Task: estimate the ML-HSE06 on a learned potential's paths result for migration of the potassium interstitial in KC6O3MoH2Cl2 (P-1) (ion charge: 1, path: the easiest).
Answer: migration barrier 0.52 eV

Q: What does ML-r2SCAN+rVV10 on a learned potential's paths give for migration of the tin interstitial in Ba2Sn3 (Immm) (path: the easiest)?
A: The migration barrier is 0.28 eV.

Task: estimate the ML-r2SCAN on a learned potential's paths result for barium vacancy diffusion in BaIrO4 (C2/c) (ion charge: 2, path: the easiest).
Answer: migration barrier 0.92 eV

Task: estimate the ML-HSE06 on a learned potential's paths result for F migration by the interstitial mechanism in SrNiF4 (Cmc21) (charge: -1, path: the easiest).
Answer: migration barrier 0.11 eV